Calculated results with some random noise added

alpha-quartz silicon(IV) oxide, Ge–O complex (Ge<sub>Si</sub>–O<sub>i</sub>) by approximate HSE06 → binding energy (positive if they attract) (Fermi level at the valence band's top) 0.82 eV
monoclinic hafnium(IV) oxide (No. 14), Mg–Cu complex (Mg<sub>Hf</sub>–Cu<sub>i</sub>) by approximate HSE06 → binding energy (positive if they attract) (Mg_Hf(0) + Cu_i(+2) → Mg_Hf–Cu_i(+2)) 0.6 eV
wurtzite gallium mononitride (No. 186), P–Sn complex (PN–SnGa) by approximate HSE06 → binding energy (positive if they attract) (Fermi level at mid-gap) 0.05 eV
4H-SiC (P63mc), N on C's site next to a vacancy of C by approximate HSE06 → binding energy (positive if they attract) (between neutral defects) 1.79 eV
ordered Hf<sub>0.5</sub>Zr<sub>0.5</sub>O<sub>2</sub> (No. 7), hafnium–oxygen divacancy (VHf–VO), ordered arrangement of the alloy atoms by approximate HSE06 (remark: the host may rearrange around v_Hf–v_O(+2); a lower state of v_Hf–v_O(+2) may be missing; v_Hf(0) can rearrange into a lower defect; the host may rearrange around v_Hf(0); v_Hf can rearrange into a lower defect) → binding energy (positive if they attract) (v_Hf(0) + v_O(+2) → v_Hf–v_O(+2)) 1.3 eV